crystal; theory; remark; result
amorphous Si₀.₅₈La₀.₂₇Y₀.₁₅O₁.₀₁N₀.₅₂; ML-HSE06; a learned potential made the glass; estimated electronic band gap taking tail states into account 4.3 eV
amorphous (SiO₂)₀.₇₃₄(La₂O₃)₀.₂₁₅(Y₂O₃)₀.₀₅₁; ML-HSE06; a learned potential made the glass; estimated electronic band gap taking tail states into account 5.8 eV
amorphous Ge₃₃Si₁₇Te₃₀Se₂₀; ML-HSE06; a learned potential made the glass; estimated band gap excluding tail states 1.6 eV
amorphous Si₀.₆₉Al₀.₂₈Sr₀.₀₃O₁.₀₃₂N₀.₅₃₂; ML-r²SCAN; a learned potential made the glass; estimated electronic band gap taking tail states into account 3.7 eV
amorphous Si46Sc30Mg24 oxide; ML-HSE06; a learned potential made the glass; estimated electronic band gap taking tail states into account 5.5 eV
amorphous Sr47Si39Al14 oxide; ML-HSE06; a learned potential made the glass; estimated electronic band gap taking tail states into account 5.2 eV
amorphous Si₀.₈₈Sc₀.₀₇Ta₀.₀₅O₁.₄₉₇N₀.₃₂₉; ML-r²SCAN; a learned potential made the glass; estimated electronic band gap taking tail states into account 3.2 eV
amorphous Si₀.₈Y₀.₁₅Al₀.₀₅O₁.₃₁₂N₀.₃₉₂; ML-r²SCAN; a learned potential made the glass; estimated electronic band gap taking tail states into account 3.8 eV
amorphous Si₄₃Sb₁₆S₄₁; ML-r2SCAN+D3; a learned potential made the glass; estimated band gap excluding tail states 1.7 eV
amorphous (GeO₂)₀.₆₅₈(Al₂O₃)₀.₃₁₅(Y₂O₃)₀.₀₂₇; ML-r²SCAN; a learned potential made the glass; estimated electronic band gap taking tail states into account 3.7 eV
amorphous Ga₁₄Ge₂₄Si₂₂S₄₀; ML-HSE06; a learned potential made the glass; estimated band gap excluding tail states 2.0 eV
amorphous Yb59As41 oxide; ML-HSE06; a learned potential made the glass; estimated electronic band gap taking tail states into account 4.8 eV
amorphous Ga₃₁Ge₁₃Te₅₆; ML-HSE06; a learned potential made the glass; estimated band gap excluding tail states 1.6 eV
amorphous (SiO₂)₀.₆₅₅(La₂O₃)₀.₁₂₁(Y₂O₃)₀.₀₉₁(TiO₂)₀.₁₃₃; ML-r²SCAN; a learned potential made the glass; estimated electronic band gap taking tail states into account 3.6 eV
amorphous Si₀.₉₂Y₀.₀₈O₁.₆₂₇N₀.₂₂₂; ML-HSE06; a learned potential made the glass; estimated electronic band gap taking tail states into account 5.0 eV
amorphous Au53Si47 oxide; ML-r²SCAN; a learned potential made the glass; estimated electronic band gap taking tail states into account 2.6 eV
amorphous Si₀.₇₇Y₀.₂₃O₁.₁₀₅N₀.₅₂; ML-HSE06; a learned potential made the glass; estimated electronic band gap taking tail states into account 4.6 eV
amorphous Si66Al18V16 oxide; ML-r²SCAN; a learned potential made the glass; estimated electronic band gap taking tail states into account 3.1 eV
amorphous As27Sb10Se63; ML-r2SCAN+D3; a learned potential made the glass; estimated band gap excluding tail states 1.6 eV
amorphous Sb₁₇Te₈Se₇₅; ML-HSE06; a learned potential made the glass; estimated band gap excluding tail states 1.5 eV
amorphous (Al₂O₃)₀.₇₂₉(Ta₂O₅)₀.₁₄(SiO₂)₀.₁₃₁; ML-r²SCAN; a learned potential made the glass; estimated electronic band gap taking tail states into account 4.0 eV
amorphous Ge₇Si₁₃As₄₀Sb₂₂S₁₈; ML-HSE06; a learned potential made the glass; estimated band gap excluding tail states 1.6 eV
amorphous Si₇As₂₄Te₁₀Se₅₉; ML-r2SCAN+D3; a learned potential made the glass; estimated band gap excluding tail states 1.6 eV
amorphous (La₂O₃)₀.₄₂₇(SiO₂)₀.₃₈₇(Al₂O₃)₀.₁₂₉(Ta₂O₅)₀.₀₅₆; ML-r²SCAN; a learned potential made the glass; estimated electronic band gap taking tail states into account 4.3 eV
amorphous Ga₇Si₄₀Te₂₅Se₂₈; ML-r2SCAN+D3; a learned potential made the glass; estimated band gap excluding tail states 1.6 eV
amorphous Si70Sr16Ta14 oxynitride with 35% N; ML-HSE06; a learned potential made the glass; estimated electronic band gap taking tail states into account 3.6 eV
amorphous Ge₁₇Si₁₀As₁₇Te₄₇Se₉; ML-HSE06; a learned potential made the glass; estimated band gap excluding tail states 1.5 eV
amorphous Si59Al41 oxynitride with 27% N; ML-r²SCAN; a learned potential made the glass; estimated electronic band gap taking tail states into account 3.7 eV
amorphous (SiO₂)₀.₉₇(SrO)₀.₀₃; ML-r²SCAN; a learned potential made the glass; estimated electronic band gap taking tail states into account 4.9 eV
amorphous Si₄₉As₂₄Sb₂₇; ML-HSE06; a learned potential made the glass; estimated band gap excluding tail states 1.6 eV
amorphous Mg81Si19 oxide; ML-r²SCAN; a learned potential made the glass; estimated electronic band gap taking tail states into account 3.7 eV
amorphous Sb73Al27 oxide; ML-r²SCAN; a learned potential made the glass; estimated electronic band gap taking tail states into account 2.6 eV